crystal; symmetry; theory; dip position in the reflection spectrum [nm]
Hf3IrCu2; P-3m1, #164; ML-DFT (r2SCAN); 390
Ca6La6Ga6Sb6Rh11; P4mm, #99; ML-DFT (r2SCAN); 503
Sc8P3TeSe3; R-3m; ML-DFT (r2SCAN); 549
Ti2Ni2Sb; P4/mbm; ML-DFT (r2SCAN); 490
LaMgSi2; P4/nmm, #129; ML-DFT (r2SCAN); 502
ZnPtGe; F-43m, #216; ML-DFT (r2SCAN); 423
VRh; Cmmm, #65; ML-DFT (r2SCAN); 494
CaV2Al20; Pmmm, #47; ML-DFT (r2SCAN); 521
Ca2Pt4AgBi3; P31m, #157; ML-DFT (r2SCAN); 516
Y2Pt4ZnSn3; P-4m2, #115; ML-DFT (r2SCAN); 448
TiYBi; P-62m, #189; ML-DFT (r2SCAN); 521
Pt2Y; Fd-3m; ML-DFT (r2SCAN); 746